Approximate values: calculated results with some random noise added.

If approximate HSE06 hybrid DFT is used for niobium incorporated on the titanium sublattice next to fluorine incorporated on the oxygen sublattice (Nb_{Ti}–F_{O}) in anatase (TiO₂), the resulting binding energy (energy cost of separating the pair) for E_F at midgap is -0.14 eV.
Our approximate PBE0 estimate of the binding energy (energy cost of separating the pair) for Be_{B}′ + V_{B}× → (Be_{B}-V_{B})′ for a boron monovacancy next to beryllium incorporated on the boron sublattice (V_{B}–Be_{B}) in h-BN (remark: Be_B–v_B can rearrange into a lower defect; v_B can rearrange into a lower defect) is about 0.87 eV.
The binding energy (energy cost of separating the pair) for Al_{Ga}× + Al_{Ga}× → (Al_{Ga}-Al_{Ga})× for aluminum incorporated on the gallium sublattice next to aluminum incorporated on the gallium sublattice (Al_{Ga}–Al_{Ga}) in wurtzite GaN, according to approximate HSE06 hybrid DFT, is about -0.4 eV.
The binding energy (energy cost of separating the pair) for V_{Hf}′′ + V_{O}•• → (V_{Hf}-V_{O})× that approximate HSE06 hybrid DFT assigns to a vacancy of Hf next to a vacancy of O in monoclinic HfO2 (P21/c) (remark: the host may rearrange around v_Hf–v_O(0); the host may rearrange around v_Hf(-2)) is about 2.6 eV.
Note on a nitrogen monovacancy next to a boron monovacancy (V_{N}–V_{B}) in c-BN (remark: v_N can rearrange into a lower defect): binding energy (energy cost of separating the pair) for V_{B}′ + V_{N}• → (V_{B}-V_{N})× with approximate HSE06 hybrid DFT is about 2.8 eV.
We consider hydrogen in an interstitial position next to a nitrogen substitutional (Hᵢ–N_{Ge}) in diamond-cubic Ge (Fd3̄m, #227), for which the approximate HSE06 hybrid DFT binding energy (energy cost of separating the pair) for E_F at the VBM is about 1.52 eV.
